Machine-learning estimates, not calculations

a film of Ni (100) on LuS (100) was studied in ML-r2SCAN+rVV10, where its work of separation per unit area equals 2.73 J m⁻².
Within ML-r2SCAN+rVV10, a film of CaZrO3 (100) on Ca3WO6 (010) is found to have a work of separation per unit area of 2.97 J m⁻².
Fm-3m PrH2(110) on Fm-3m Ir2P(110) was studied in ML-r2SCAN+rVV10, where its work of separation per unit area equals 3.31 J m⁻².
a film of Cu15Si4 (110) on NbIr3 (110) was studied in ML-r2SCAN+rVV10, where its work of separation per unit area equals 4.73 J m⁻².
Fm-3m CaF2(111) on Fm-3m Tl2PtCl6(111) was studied in ML-r2SCAN+rVV10, where its work of separation per unit area equals 0.35 J m⁻².
a film of YbSi2 (11-20) on NbO (100) was studied in ML-r2SCAN+rVV10, where its work of separation per unit area equals 2.91 J m⁻².
a film of Pd3S (111) on HfTe3 (001) was studied in ML-r2SCAN+rVV10, where its work of separation per unit area equals 1.42 J m⁻².
a film of AlTaO4 (010) on Ca2Ge (100) was studied in ML-r2SCAN+rVV10, where its work of separation per unit area equals 1.44 J m⁻².
Within ML-r2SCAN+rVV10, a film of Ca (110) on KDyS2 (10-14) (remark: this method failed a lab check: work of separation) is found to have a work of separation per unit area of 1.05 J m⁻².
Within ML-r2SCAN+rVV10, a film of LaCd (100) on TaGe2 (10-10) is found to have a work of separation per unit area of 2.81 J m⁻².
a film of Nb4N5 (001) on BaZrN2 (001) was studied in ML-r2SCAN+rVV10 (remark: this method failed a lab check: work of separation), where its work of separation per unit area equals 1.34 J m⁻².
Within ML-r2SCAN+rVV10, a film of Ti5Si3 (10-10) on WO3 (001) (remark: this method failed a lab check: work of separation) is found to have a work of separation per unit area of 2.61 J m⁻².